Estimated by a model fitted to DFT

Calculations on a complex of a strontium atom occupying a boron lattice site and a calcium atom occupying a boron lattice site (Sr_B–Ca_B) in zinc-blende BN with surrogate HSE06 hybrid DFT (remark: shallow levels aren't counted) yield a (−1/−2) CTL above the VBM of 2.88 eV.

With ML-predicted HSE06 hybrid DFT, we obtain for a complex of a lutetium atom occupying a silicon lattice site and a boron atom occupying a silicon lattice site (Lu_Si–B_Si) in 4H-SiC (space group P6₃mc) (remark: shallow levels aren't counted) a (+1/0) CTL above the VBM of 0.04 eV.